A fitted model's guesses for materials that may not exist.

Formula & Functional & Remark & Reversible work per unit area to separate the interface into two free surfaces [J m⁻²] \\
\hline
Al(111)/sinoite-type Si2N2O(110) stack & ML-r2SCAN+rVV10 & this method failed a lab check & 1.7 \\
Re(0001)/bismite-type Bi2O3(010) stack & ML-r2SCAN+rVV10 & this method failed a lab check & 1.3 \\
CuZn(110)/spinel-type MgAl2O4(001) stack & ML-r2SCAN+rVV10 & this method failed a lab check & 0.6 \\
Au(001)/X1 oxyorthosilicate-type La2SiO5(100) stack & ML-r2SCAN+rVV10 & this method failed a lab check & 0.8 \\